# ML estimates for real and hypothetical materials (not simulated directly)

We ran ML-DFT-r2SCAN on K2NaMgFe2Sb3 (Ibam, no. 72) (at 300 K) and found that its κ_lat without phonon-isotope scattering is 1.62 W/m·K. When Na2Mg2Sn3As4P (P2_1, no. 4) is calculated with ML-r2SCAN+rVV10, the mean κ_lat at room temperature with no phonon–isotope scattering (r2SCAN phonon BTE) is 1.22 W/m·K. We ran ML-DFT-r2SCAN on K2SnAs4 (Pnma, no. 62) (at 300 K) and found that its κ_lat without phonon-isotope scattering is 1.02 W/m·K. We ran ML-DFT-r2SCAN on K(HNO3)2(NO3) (P1) (temperature: 300) and found that its mean κ_lat at room temperature with no phonon–isotope scattering (r2SCAN phonon BTE) is 0.67 W/m·K.